Learned estimates of DFT results for known or invented materials (not first-principles results):

When Gd₃BiO₃(100) (C2/m) on MgSiN₂(100) (Pna2₁) is calculated with ML-r2SCAN+rVV10 with HSE06 band edges (remark: 4f levels left out), the valence offset (film less substrate) is 3.64 eV.

We ran ML-r2SCAN+rVV10 with HSE06 band edges on La₂O₂Te(103) (I4/mmm) on Ca₂Ge(001) (Pnma) and found that its valence offset (film less substrate) is -1.79 eV.

We ran ML-r2SCAN+rVV10 with HSE06 band edges on BaSb₂O₆(10-11) (P-31m) on LaCuOSe(100) (P4/nmm) and found that its valence offset (film less substrate) is -3.43 eV.

When R-3m Bi2Te2Se(0001) on P4/nmm TmOI(001), fit 2 is calculated with ML-r2SCAN+rVV10 with HSE06 band edges (remark: 4f levels left out), the valence offset (film less substrate) is 1.31 eV.

When CuAlTe₂(001) (I-42d) on RuSe₂(100) (Pa-3) is calculated with ML-r2SCAN+rVV10 with HSE06 band edges, the valence offset (film less substrate) is 0.59 eV.

When LaScO₃(100) (Pnma) on MgTe(10-10) (P6₃mc) is calculated with ML-r2SCAN+rVV10 with HSE06 band edges, the valence offset (film less substrate) is -2.15 eV.

When ZnGeN₂(010) (Pna2₁) on CaO(100) (Fm-3m) is calculated with ML-r2SCAN+rVV10 with HSE06 band edges, the valence offset (film less substrate) is 0.92 eV.

We ran ML-r2SCAN+rVV10 with HSE06 band edges on CuScS₂(11-20) (P3m1) on ScTaO₄(010) (P2/c) and found that its valence offset (film less substrate) is 3.58 eV.